Estimated by a model fitted to DFT

ML-r2SCAN+rVV10 gives Re(0001) [P63/mmc] on a Ga2O3(01-12) [R-3c] substrate (remark: this method failed a lab check: work of separation) an interface separation energy of 2.47 J m⁻².

ML-r2SCAN+rVV10 predicts that Pnma TiB(001) on P42/mnm CoGa3(001) has an interface separation energy of 4.04 J m⁻².

ML-r2SCAN+rVV10 predicts that TiO2(101) [I41/amd] on a LaAlO3(10-14) [R-3c] substrate has an interface separation energy of 1.54 J m⁻².

ML-r2SCAN+rVV10 gives Mo2B(101) [I4/mcm] on a Te(10-10) [P3121] substrate (remark: this method failed a lab check: work of separation) an interface separation energy of 2.85 J m⁻².